All values below are estimates from a machine-learned model of what the named method would give, not calculations or measurements. Some random noise has been added.

Entry for the complex formed by a tellurium substitutional and an iron substitutional (TeGe–FeGe) in α-germanium: ML-estimated DFT-HSE06 complex binding energy for neutral pair from neutral constituents (positive if bound) = 2.05 eV.
Based on ML-estimated DFT-HSE06, the binding energy of the complex for neutral pair from neutral constituents (positive if bound) for the Hf(Ge)-Mn(Ge) complex in Ge is estimated at 0.9 eV.
With ML-estimated DFT-HSE06, the complex binding energy (neutral defects, positive means attraction) for the Al_i–Co_i center in cubic CdTe is about 2.2 eV.
Method: ML-estimated DFT-HSE06; property: pair binding energy (isolated defects minus complex) for neutral defects; structure: a niobium-on-copper substitution next to interstitial manganese in cuprite Cu2O; value: about 2.6 eV.
For Ir(111)/Ta2C(0001) with B impurities at 1.2e15 cm⁻² between film and substrate (remark: this method has passed no lab check, and failed one on pairs that react), the relaxed separation work (lower of the values for leaving the impurity on the film or on the substrate) at the ML-estimated r2SCAN+rVV10 level of theory is 5.27 J m-2.
According to ML-estimated DFT-HSE06, the binding energy (positive if they attract) (between neutral defects) for a nearest-neighbor Fe_i–P_As pair in CuAu-I ordered InGaAs2 (P-4m2, alloy in an ordered configuration) equals 0.55 eV.
We report the ML-estimated r2SCAN+rVV10 work of adhesion (energy per area to part the interface into relaxed surfaces, leaving the impurity where the energy is lower) for a layer of Pt(111) on a substrate of SrF2(110) with a sheet density of 5.7e14 F atoms per cm² sandwiched between them (remark: this method failed a lab check: a work of adhesion's change between two substrates) as 0.9 J m-2.
Result for the Ca5Ge3 (relaxed from COD 1525750)/SiGe(001) interface with interstitial O (remark: an idealized interface), ML-estimated DFT-r2SCAN level, segregation energy: -2.4 eV.
For the segregation energy (negative when the best interface site is more stable than a site inside the semiconductor) of one Au atom in an interstitial position at the interface of TiCr2 (relaxed from COD 1525361) on Si(111) (remark: an idealized interface), ML-estimated DFT-r2SCAN yields about -2.2 eV.
With ML-estimated r2SCAN+rVV10, the film-substrate work of separation (including relaxation, with the impurity remaining on the surface where it is more stable) for a film of Ce(001) on TaSi2(10-11) with C impurities at 1.2e15 cm⁻² at the interface (remark: this method has passed no lab check, and failed one on pairs that react) is 2.0 J m-2.
ML-estimated DFT-HSE06 binding energy of the complex for neutral defects (positive if bound) for the complex formed by Se substituting for O and an interstitial Sc atom in α-quartz germanium oxide (P3₁21): about -0.3 eV.
If you need the relaxed film-substrate work of separation for the CuPd(110)/VN(001) interface with C at 0.17 monolayer coverage (remark: not checked against measurements), ML-estimated DFT-r2SCAN gives about 1.5 J m-2.
